Estimated by a model fitted to DFT

With surrogate r2SCAN+rVV10, we obtain for Cmcm Nb2B3(010) on C2 BaTi2O5(001) (remark: this method failed a lab check: work of separation) a work of separation (WoS) of 1.25 J/m2. With surrogate r2SCAN+rVV10, we obtain for B13C2(0001) [R-3m] on ZrRh3(111) [Pm-3m] a work of separation (WoS) of 5.57 J/m2. Calculations on R-3m CuInO2(01-12) on F-43m BAs(110) with surrogate r2SCAN+rVV10 yield a work of separation (WoS) of 1.31 J/m2. Calculations on YAlO3(110) [Pnma] on LiTa3O8(010) [C2/c] with surrogate r2SCAN+rVV10 yield a work of separation (WoS) of 2.37 J/m2. With surrogate r2SCAN+rVV10, we obtain for LiO(10-12) [P63/mmc] on CsHgF3(110) [Pm-3m] a work of separation (WoS) of 1.21 J/m2. With surrogate r2SCAN+rVV10, we obtain for Sc3InN(110) [Pm-3m] on SiGe(110) [F-43m] (remark: this method failed a lab check: work of separation) a work of separation (WoS) of 2.38 J/m2. Calculations on NdOBr(001) [P4/nmm] on SrZrO3(010) [Pnma] with surrogate r2SCAN+rVV10 yield a work of separation (WoS) of 0.48 J/m2. Calculations on Dy(0001) [P63/mmc] on Ca(111) [Fm-3m] with surrogate r2SCAN+rVV10 yield a work of separation (WoS) of 1.48 J/m2.